Estimated by a model fitted to DFT

According to ML-r²SCAN+rVV10, a film of Li(110) on Zr-terminated orthorhombic perovskite-type SrZrO$_{3}$(010) (remark: this method failed a lab check: a work of adhesion's change between two substrates) has a separation work of 1.1 J/m2.
According to ML-r²SCAN+rVV10, the P4$_{2}$/mnm IrO$_{2}$(100)/Pm$\bar{3}$n Nb$_{3}$Au(110) interface has an ideal work of separation (W$_{sep}$) of 5.8 J/m2.
According to ML-r²SCAN+rVV10, P63/mmc Ti3AlC2(0001) on R-3m MoB2(01-12) has an ideal work of separation (W$_{sep}$) of 4.2 J/m2.
According to ML-r²SCAN+rVV10, P63/mmc V2AlC(0001) on P63/mmc NiAs(10-10) has an ideal work of separation (W$_{sep}$) of 3.7 J/m2.
According to ML-r²SCAN+rVV10, Fm-3m Fe3Al(110) on Fd-3m Ge(100) (remark: this method failed a lab check: work of separation) has an ideal work of separation (W$_{sep}$) of 2.6 J/m2.
According to ML-r²SCAN+rVV10, Pnnm Bi2O2S(021) on R-3m Ba2PCl(0001) has an ideal work of separation (W$_{sep}$) of 0.3 J/m2.
At the ML-r²SCAN+rVV10 level, the P2$_{1}$/m Ir$_{4}$Si$_{5}$(001)/P$\bar{6}$m2 WN(10$\bar{1}$2) interface shows an ideal work of separation (W$_{sep}$) of 4.6 J/m2.
According to ML-r²SCAN+rVV10, P63/mmc Zr3Al3C5(0001) on F-43m ZnTe(111)B (remark: this method failed a lab check: work of separation) has an ideal work of separation (W$_{sep}$) of 1.2 J/m2.